formula, functional, remark, E_form [eV atom⁻¹]
a-Zr₆₆Fe₂₉Ni₅ (at.%), ML-r²SCAN, a learned potential made the glass, 0.05
melt-quenched amorphous Zr₀.₅₁Hf₀.₄₉O₀.₈N₀.₈, ML-r2SCAN+rVV10, a learned potential made the glass, -2.66
melt-quenched amorphous (SnO₂)₀.₅₆(In₂O₃)₀.₀₉₉(SiO₂)₀.₁₈₇(ZnO)₀.₁₅₄, ML-r2SCAN+rVV10, a learned potential made the glass, -1.94
melt-quenched amorphous Si₁₄Te₂₉Se₂₁S₃₆ (at.%), ML-r2SCAN+rVV10, a learned potential made the glass, -0.19
melt-quenched amorphous Si₀.₅₂Al₀.₃₅Ca₀.₁₃O₁.₀₅N₀.₄₃, ML-r2SCAN+rVV10, a learned potential made the glass, -2.52
melt-quenched amorphous Ge₁₂Sb₈Se₈₀ (at.%), ML-r2SCAN+rVV10, a learned potential made the glass, -0.06
"melt-quenched amorphous Al₂O₃–Lu₂O₃–MgO–La₂O₃ (83.7 mol% Al₂O₃, 5.8 mol% Lu₂O₃, 7.7 mol% MgO, 2.9 mol% La₂O₃)", ML-r2SCAN+rVV10, a learned potential made the glass, -3.28
melt-quenched amorphous Zr₄₂Ni₁₁N₄₇ (at.%), ML-r²SCAN, a learned potential made the glass, -1.42